Output of a DFT surrogate (not simulated directly):

Q: What does ML-DFT-r2SCAN give for the CuIn5Te4S4 (100) surface (space group C2, monoclinic)?
A: The IP is 5.43 eV.

Q: What does ML-DFT-r2SCAN give for the ZnGaAuGeN4 (010) surface (space group Pc, monoclinic)?
A: The IP is 5.36 eV.

Task: estimate the ML-DFT-r2SCAN result for the (010) surface of K2GaAlO4 (space group Pbca).
Answer: IP 3.91 eV

Q: What does ML-r2SCAN+rVV10 give for the K2PbI4 (010) surface (space group Cmmm, orthorhombic)?
A: The IP is 5.97 eV.

Q: What does ML-DFT-r2SCAN give for the RbGaO2 (10-14) surface (space group R-3m, rhombohedral)?
A: The IP is 3.81 eV.

Task: estimate the ML-r2SCAN+rVV10 result for the BaSr2Sn3O9 (101) surface (space group C2, monoclinic).
Answer: IP 5.34 eV

Q: What does ML-DFT-r2SCAN give for the Tl2C2F (111) surface (space group C2/m, monoclinic)?
A: The IP is 4.36 eV.

Task: estimate the ML-r2SCAN+rVV10 result for the BaSn3Te4 (021) surface (space group Cmmm, orthorhombic).
Answer: IP 4.13 eV

Task: estimate the ML-DFT-r2SCAN result for the (10-11) surface of Ca6Mn2GeAs2P2 (space group P-3m1).
Answer: IP 2.99 eV

Q: What does ML-DFT-r2SCAN give for the barium hexafluoropalladate (01-18) surface (space group R-3m, rhombohedral)?
A: The IP is 8.58 eV.

Q: What does ML-r2SCAN+rVV10 give for the Sn2O3Se (012) surface (space group P2_1, monoclinic)?
A: The IP is 6.52 eV.

Task: estimate the ML-DFT-r2SCAN result for the wittichenite-type Cu3SbS3 (001) surface.
Answer: IP 5.25 eV

Task: estimate the ML-DFT-r2SCAN result for the KCrSiO4 (100) surface (space group Pnma, orthorhombic).
Answer: IP 3.03 eV

Task: estimate the ML-r2SCAN+rVV10 result for the Tl3NbTe4 (110) surface (space group Fdd2, orthorhombic).
Answer: IP 5.01 eV

Q: What does ML-r2SCAN+rVV10 give for the (20-3) surface of Hg2Cd2ZnTe5 (space group Cm)?
A: The IP is 5.36 eV.

Q: What does ML-DFT-r2SCAN give for the (100) surface of Mg2OSe (space group I-42d)?
A: The IP is 5.41 eV.

Q: What does ML-DFT-r2SCAN give for the quicklime (10-10) surface (space group P6_3/mmc, hexagonal)?
A: The IP is 3.84 eV.

Task: estimate the ML-DFT-r2SCAN result for the EuTiO3Cl (10-1) surface (space group C2/m, monoclinic).
Answer: IP 6.96 eV

Q: What does ML-DFT-r2SCAN give for the (001) surface of AuBr (space group P42/ncm)?
A: The IP is 5.70 eV.

Task: estimate the ML-DFT-r2SCAN result for the diphosphorus pentoxide (010) surface (space group Pmn2_1, orthorhombic).
Answer: IP 9.91 eV

Q: What does ML-DFT-r2SCAN give for the (001) surface of P4O6 (space group P1)?
A: The IP is 5.93 eV.

Q: What does ML-DFT-r2SCAN give for the (001) face of Ca2Se(Se2) (space group I4_1/amd, tetragonal)?
A: The IP is 4.96 eV.

Task: estimate the ML-DFT-r2SCAN result for the BaMg7O8 (11-20) surface (space group P3m1, trigonal).
Answer: IP 4.44 eV

Q: What does ML-r2SCAN+rVV10 give for the (001) surface of MgWTeO6 (space group P21212)?
A: The IP is 8.20 eV.

Task: estimate the ML-DFT-r2SCAN result for the RbSO2Br (110) surface (space group Pmmn, orthorhombic).
Answer: IP 6.08 eV

Task: estimate the ML-DFT-r2SCAN result for the (101) surface of CsKNaPO4 (space group C2).
Answer: IP 3.93 eV

Task: estimate the ML-DFT-r2SCAN result for the (11-1) surface of NiTiMoO6 (space group C2/c).
Answer: IP 7.37 eV

Q: What does ML-r2SCAN+U give for the RbSmMo2O8 (110) surface (space group Pbcn, orthorhombic) (remark: 4f levels left out)?
A: The IP is 7.03 eV.

Task: estimate the ML-DFT-r2SCAN result for the Li3Mg4Sn6SbSe20 (001) surface (space group C2/c, monoclinic).
Answer: IP 5.94 eV

Task: estimate the ML-r2SCAN+U result for the CuCa4O5 (100) surface (space group C2/m, monoclinic).
Answer: IP 4.12 eV

Q: What does ML-r2SCAN+U+rVV10 give for the Cu(ClO3)2 (001) surface (space group Pbca, orthorhombic)?
A: The IP is 7.97 eV.

Task: estimate the ML-DFT-r2SCAN result for the (001) surface of Bi3H13C18O2F10 (space group P21).
Answer: IP 6.26 eV